Estimates, from a fitted model

ML-estimated electron effective mass [free electron masses]:
Cd3N2: 0.048
Cd0.4Zn0.6Se: 0.13
Hg3N2: 0.18
ZrBr4 (Pa-3): 2.9
Pb2Mg0.6Zn0.4TeO6: 0.54
Hg(GaO2)2: 0.24
Pb0.79Sn0.21Se: 0.048
BeSnAs2 (I-42d): 0.29
Cd2C: 0.11
Sn0.09Ge0.91: 0.054
SrSnAs2: 0.11
LiSe: 0.44
SbBr: 0.27
AuI3: 0.44
Cd1.16Ca0.29In1.1Sn0.45O4: 0.23
K3Cd3Sb5As2: 0.20
Ho2Tl3I9: 0.72
RbSe: 0.56
K3CdAgAs2: 0.23
Cd0.9Ba0.1Te (F-43m): 0.12
Lu2Se3: 0.54
Sr2EuTaO6: 10
BiSc(BSe3)2: 0.72
PCuS2: 1.1